Rough figures, taken from calculations and perturbed at random

The tin–nitrogen complex (SnIn–NO) in bixbyite indium(III) oxide was studied in approximate HSE06 (remark: the host may rearrange around N_O–Sn_In(+3)), where its E<sub>b</sub> (> 0 is attractive) for N<sub>O</sub><sup>••</sup> + Sn<sub>In</sub><sup>•</sup> -> (N<sub>O</sub>–Sn<sub>In</sub>)<sup>•••</sup> equals -0.78 eV.
Within approximate HSE06, the zirconium–aluminum complex (ZrY–AlY) in cubic yttria (space group Ia-3, cubic) is found to have an E<sub>b</sub> (> 0 is attractive) for Al<sub>Y</sub><sup>×</sup> + Zr<sub>Y</sub><sup>•</sup> -> (Al<sub>Y</sub>–Zr<sub>Y</sub>)<sup>•</sup> of 0.16 eV.
Within approximate HSE06, the magnesium–carbon complex (MgB–CB) in hexagonal boron nitride is found to have an E<sub>b</sub> (> 0 is attractive) for C<sub>B</sub><sup>•</sup> + Mg<sub>B</sub>′ -> (C<sub>B</sub>–Mg<sub>B</sub>)<sup>×</sup> of 1.49 eV.
The vacancy–nitrogen complex (VO–NO) in α-quartz silicon dioxide was studied in approximate HSE06, where its E<sub>b</sub> (> 0 is attractive) for N<sub>O</sub>′ + V<sub>O</sub><sup>×</sup> -> (N<sub>O</sub>–V<sub>O</sub>)′ equals 0.15 eV.
The hydrogen–silicon complex (H<sub>i</sub>–Si<sub>La</sub>) in hexagonal lanthana (space group P-3m1, trigonal) was studied in approximate HSE06, where its E<sub>b</sub> (> 0 is attractive) for Si<sub>La</sub>′ + H<sub>i</sub>′ -> (Si<sub>La</sub>–H<sub>i</sub>)′′ equals 0.3 eV.
Ge on Si's site next to Sb on Si's site in diamond cubic Si (space group Fd-3m) was studied in approximate HSE06, where its E<sub>b</sub> (> 0 is attractive) for Fermi level in the middle of the gap equals -0.33 eV.
Lu on Hf's site next to Nb on Hf's site in monoclinic HfO2 (space group P21/c) was studied in approximate HSE06, where its E<sub>b</sub> (> 0 is attractive) for Lu<sub>Hf</sub><sup>×</sup> + Nb<sub>Hf</sub><sup>•</sup> -> (Lu<sub>Hf</sub>–Nb<sub>Hf</sub>)<sup>•</sup> equals 0.25 eV.
The magnesium–lanthanum complex (MgAl–LaAl) in α-aluminum oxide (space group R-3c, rhombohedral) was studied in approximate HSE06, where its E<sub>b</sub> (> 0 is attractive) for neutral defects equals 0.92 eV.